Machine-learning estimates, not calculations

[ML-estimated HSE06] α-Al2O3, nearest-neighbor pair of interstitial Co and Mg at an Al site (remark: shallow levels aren't counted): thermodynamic +2/+1 level above the valence band = 1.47 eV
[ML-HSE06] β-Ga2O3 (C2/m), B_Ga-S_O pair (remark: shallow levels aren't counted): ε(+4/+2) above the valence band maximum = 1.43 eV